In0.3125Al0.6875As/Al0.875Ga0.125P0.5625Sb0.4375 on In0.5625Al0.4375P(001) | ML-HSE06 + spin-orbit coupling (remark: this method failed a lab check) | conduction band lineup (Al0.875Ga0.125P0.5625Sb0.4375 measured from In0.3125Al0.6875As) -0.18 eV
AlGaAs (43.75% Al)/AlInAs (6.25% Al) heterojunction grown on Ge(110) | ML-HSE06 + spin-orbit coupling (remark: this method failed a lab check) | conduction band lineup (Al0.0625In0.9375As measured from Al0.4375Ga0.5625As) -0.83 eV
HgCdSe (31.25% Hg)/GaPSb (75% Sb) heterojunction grown on MgSe(001) | ML-HSE06 + spin-orbit coupling (remark: this method failed a lab check) | conduction band lineup (GaP0.25Sb0.75 measured from Hg0.3125Cd0.6875Se) 1.02 eV
InGaAs (56.25% In)/ZnCdSe (18.75% Zn) heterojunction grown on InP(001) | ML-HSE06 + spin-orbit coupling (remark: this method failed a lab check) | conduction band lineup (Zn0.1875Cd0.8125Se measured from In0.5625Ga0.4375As) 0.09 eV
InGaAs (81.25% In)/AlAsP (81.25% P) heterojunction grown on GaAs(001) | ML-HSE06 + spin-orbit coupling (remark: this method failed a lab check) | conduction band lineup (AlAs0.1875P0.8125 measured from In0.8125Ga0.1875As) 0.34 eV
SiGe (68.75% Ge)/Si0.78125Ge0.15625Sn0.0625 heterojunction grown on Ge(110) | ML-HSE06 + spin-orbit coupling (remark: this method failed a lab check) | conduction band lineup (Si0.78125Ge0.15625Sn0.0625 measured from Si0.3125Ge0.6875) -0.25 eV
Si0.875Ge0.0625Sn0.0625/In0.375Al0.4375Ga0.1875P on Ge0.9Sn0.1(001) | ML-HSE06 + spin-orbit coupling (remark: this method failed a lab check) | conduction band lineup (In0.375Al0.4375Ga0.1875P measured from Si0.875Ge0.0625Sn0.0625) 0.59 eV
SiGe (40.625% Ge)/Si0.78125Ge0.15625Sn0.0625 heterojunction grown on Si(110) | ML-HSE06 + spin-orbit coupling (remark: this method failed a lab check) | conduction band lineup (Si0.78125Ge0.15625Sn0.0625 measured from Si0.59375Ge0.40625) -0.17 eV
CdSSe (87.5% Se)/indium arsenide heterojunction grown on InAs(001) | ML-HSE06 + spin-orbit coupling (remark: this method failed a lab check) | conduction band lineup (InAs measured from CdS0.125Se0.875) -0.30 eV
ZnS0.3125Te0.6875/In0.9375Ga0.0625P on InP(001) | ML-HSE06 + spin-orbit coupling (remark: this method failed a lab check) | conduction band lineup (In0.9375Ga0.0625P measured from ZnS0.3125Te0.6875) -0.64 eV
gallium antimonide/InAsP (75% P) heterojunction grown on InP(001) | ML-HSE06 + spin-orbit coupling (remark: this method failed a lab check) | conduction band lineup (InAs0.25P0.75 measured from GaSb) -0.66 eV
indium arsenide/InAlAs (31.25% In) heterojunction grown on GaAs(001) | ML-HSE06 + spin-orbit coupling (remark: this method failed a lab check) | conduction band lineup (In0.3125Al0.6875As measured from InAs) 0.89 eV